# Properties predicted by machine learning for possibly hypothetical materials (not simulated directly)

BrInAu4 (space group P21/m) was studied in ML-r²SCAN, where its resistivity times mean free path equals 24 ×10⁻¹⁶ Ω m².
the Ba-La-Ag compound BaLa₄Ag₂ (space group P2₁/m) was studied in ML-r²SCAN, where its resistivity times mean free path equals 34 ×10⁻¹⁶ Ω m².
Within ML-r²SCAN, the Y-Pt-Mg compound Y₃PtMg₂ (space group P4/mmm) is found to have a resistivity times mean free path of 18 ×10⁻¹⁶ Ω m².
the Rh-Hf-Ga compound Rh₂HfGa (space group Fm3̄m) was studied in ML-r²SCAN, where its resistivity times mean free path equals 11 ×10⁻¹⁶ Ω m².